# Learned estimates of DFT results for real and hypothetical materials (not calculations)

compound  symmetry  method  remark  result
C10H7N5O2  Cc  ML-r²SCAN+rVV10  -  estimated energy band gap 2.39 eV
amorphous Al62La28Ta10 oxynitride with 14% N  -  an ML model of a learned potential  -  density ρ 4.77 g/cm3
ZrGe on InP(001)  -  ML-r2SCAN  -  interfacial energy γ 0.18 J/m2
cubic Sr2P7I  P2_13  ML-r2SCAN  -  bulk modulus K 30.1 GPa
Y2C on Ge(001)  -  ML-r2SCAN  -  interfacial energy γ -1.14 J/m2
amorphous HfO2–BaO–La2O3 (88.1 mol% HfO2, 8.3 mol% BaO, 3.6 mol% La2O3)  -  ML-r²SCAN+rVV10  a learned potential made the glass  elastic modulus 126 GPa
LaSe on Si(111)  -  ML-r²SCAN with HSE06 band edges  this method failed a lab check  n-SBH 0.63 eV
interface of GaSb0.6875P0.3125 with GaSb, (110) orientation, at the in-plane lattice constant of GaSb  -  ML-HSE06+SOC  this method failed a lab check  VBO (first layer − the second layer) -0.10 eV
cubic CuHfF6  Fm-3m  ML-r²SCAN0  -  estimated energy band gap 5.45 eV
orthorhombic TeCr2O4  Pnma  ML-HSE06  -  ε_inf 5.66
amorphous Zr19B16N35H30 (at.%, 2.153 g/cc)  -  ML-r2SCAN  a learned potential made the glass  low-frequency dielectric constant 12.9
In(101) on ZnTiO3(10−14) (ilmenite structure)  -  ML-r²SCAN+rVV10 with HSE06 band edges  -  n-SBH 0.98 eV